Output of a DFT surrogate for materials that may not exist (not simulated directly).

At the ML-r2SCAN level, tetragonal Fe₃Ga₁₄La₂ [I4mm] shows a size of the spin polarisation at Fermi level of 0.5 %.